A neutral Sr vacancy in Ba2SrCa6La3Co3 [P-6m2] (Sr-rich) was studied in ML-r2SCAN, where its E_f equals 0.95 eV.

Within ML-r2SCAN, a neutral oxygen vacancy defect in Ba3 O3 Sr1 [C2/m, no. 12] (O-rich) is found to have an E_f of 6.35 eV.

Within ML-r2SCAN, a neutral rhodium vacancy defect in B1 Rh4 Sc8 [Fd-3m, no. 227] (Rh-rich) is found to have an E_f of 2.59 eV.

Within ML-r2SCAN, a neutral Te vacancy in HgBe4Te4 [P42/m] (Te-rich) is found to have an E_f of 3.15 eV.

A neutral tellurium vacancy defect in Al2 Mg5 Te2 [Cmce, no. 64] (Te-rich) was studied in ML-r2SCANh, where its E_f equals 3.19 eV.

A neutral hafnium vacancy defect in Cu2 Hf1 Te4 Zn1 [I-42m, no. 121] (Hf-rich) was studied in ML-r2SCAN+rVV10, where its E_f equals 3.27 eV.

A neutral Ca vacancy in Ca3Al8 [Im-3m] (Ca-rich) was studied in ML-r2SCAN, where its E_f equals 1.98 eV.

A neutral oxygen vacancy defect in Mn1 O4 U1 [Pbcn, no. 60] (O-rich) was studied in ML-r2SCAN, where its E_f equals 4.31 eV.

Within ML-r2SCAN+rVV10, a neutral B vacancy in PrBS3 [Pna21] (B-rich) is found to have an E_f of 2.92 eV.

Within ML-r2SCAN, a neutral gallium vacancy defect in Co2 Ga1 Ge2 [P-3m1, no. 164] (Ga-rich) is found to have an E_f of 0.97 eV.

Within ML-r2SCAN, a neutral sulfur vacancy defect in S4 Sc6 Zr1 [Cmcm, no. 63] (S-rich) is found to have an E_f of 4.53 eV.

Within ML-r2SCAN+rVV10, a neutral tellurium vacancy defect in Cd4 Fe1 Te5 [I-4, no. 82] (Te-rich) is found to have an E_f of 2.77 eV.

A neutral oxygen vacancy defect in As2 Mn3 O8 [P21/c, no. 14] (O-rich) was studied in ML-r2SCAN+U, where its E_f equals 1.86 eV.

Within ML-r2SCAN+rVV10, a neutral V vacancy in V3I5 [C2/m] (V-rich) is found to have an E_f of 1.15 eV.

A neutral manganese vacancy defect in Cr4 Mn1 Ni1 Zr2 [R-3m, no. 166] (Mn-rich) was studied in ML-r2SCAN, where its E_f equals 1.74 eV.

Within ML-r2SCAN, a neutral copper vacancy defect in Au12 Cu7 La2 [P-3, no. 147] (Cu-rich) is found to have an E_f of 0.35 eV.

Within ML-r2SCAN, a neutral sulfur vacancy defect in As4 Ga2 S5 Sr8 [I-42d, no. 122] (S-rich) is found to have an E_f of 5.05 eV.

A neutral cobalt vacancy defect in Co1 Ti1 Zr1 [Pnma, no. 62] (Co-rich) was studied in ML-r2SCAN, where its E_f equals 1.75 eV.

A neutral sulfur vacancy defect in S4 Si1 Zn2 [I-4, no. 82] (S-rich) was studied in ML-r2SCAN, where its E_f equals 3.13 eV.

A neutral carbon vacancy defect in C6 Ta1 Ti5 [C2/m, no. 12] (C-rich) was studied in ML-r2SCAN, where its E_f equals 0.75 eV.

Within ML-r2SCAN, a neutral carbon vacancy defect in C3 Mo2 Sm2 [C2/m, no. 12] (C-rich) is found to have an E_f of 1.62 eV.

A neutral sulfur vacancy defect in Ag4 Fr6 Pd9 S18 Zr2 [Fmmm, no. 69] (S-rich) was studied in ML-r2SCAN, where its E_f equals 2.09 eV.

Within ML-r2SCAN, a neutral Zr vacancy in MgZr2Fe [P4/mmm] (Zr-rich) is found to have an E_f of 2.28 eV.

A neutral N vacancy in NaHfN2 [R-3m] (N-rich) was studied in ML-r2SCAN, where its E_f equals -0.46 eV.